Estimates, from a fitted model

For each compound: ML-estimated volume per atom [Å³ per atom]; ML-estimated heat of formation [eV/atom]; ML-estimated bulk modulus B [gigapascals]; ML-estimated thermal conductivity κ [W/(m K)]
GaBrO 20.9, -1.71, 28.9, 4.6
Ru₅Sb₂ (ruthenium antimonide) (C2) 15.65, -0.06, 210, 10
Li₆LaAs₂IO₉ 13.37, -2.28, 61, 1.8
CsSb₄ClO₆ 20.8, -1.55, 25.6, 1.4
Cs₃N (cesium nitride) 43.8, -0.11, 10.3, 0.77
I4₁/acd CaH₂Mg₂Cl₃O₂ 15.13, -2.27, 43.7, 2.2
KSb₆I₄Cl₆Ge₈ 31.1, -0.50, 20.5, 0.8
LiNdO₂ (lithium neodymium oxide) 12.90, -3.11, 108, 2.5
NaSi₉H₁₀C 15.28, 0.01, 24.7, 2.9
Fm-3m K₂LiBH₆ 12.20, -0.37, 19.1, 2.2
ZrCo₀.₅Ni₀.₅Sb (zirconium cobalt nickel antimonide) 18.50, -0.80, 131, 10
P2₁/c BH₄C₆OBr₃Pd₂ 15.93, -0.24, 13.5, 2.2
DyCuO₃ (dysprosium copper oxide) 11.79, -2.32, 146, 4.8
Sr₂LaTaS₆ (strontium lanthanum tantalum sulfide) 23.9, -1.99, 64, 0.9
Eu2Ni8Ge3 14.79, -0.47, 116, 10
EuGe₂Au₂ 20.5, -0.51, 82, 21
Tl2CBrF9 17.34, -1.74, 17.9, 0.70
HfCu₂Sb (hafnium copper antimonide) 16.30, -0.37, 120, 26
Na₂Ti₀.₀₅Pd₀.₉₅Cl₄ (sodium titanium palladium chloride) 24.4, -1.54, 17.2, 1.2
P4/ncc Na5Ge3 25.6, -0.20, 25.5, 1.4
KGdV₄O₁₂ (potassium gadolinium vanadium oxide) 14.82, -2.65, 62, 2.5
CaY₂CuO₅ (calcium yttrium copper oxide) (Pnma) 13.01, -3.10, 127, 3.0
C2/c Tb(PdB)₂ 13.82, -0.65, 156, 19
HCBr2 21.0, -0.07, 9.3, 1.9
Mn₂H₈C₄SO₂ 10.22, -0.46, 23.5, 2.1
HfGeS₄ 21.8, -1.09, 43.8, 2.1
CdFe₂H₈ (cadmium iron hydride) 7.83, 0.09, 53, 2.8
Sn(BiS2)2 24.9, -0.40, 40.2, 0.8
CaNaEuSi₃O₉ 12.85, -3.23, 94, 3.6
CrHClO₃ 15.14, -1.24, 15.7, 2.1
YbOsSn 20.5, -0.43, 115, 3.9
Ho-Bi-Ru compound HoBiRu 22.4, -0.57, 108, 5.3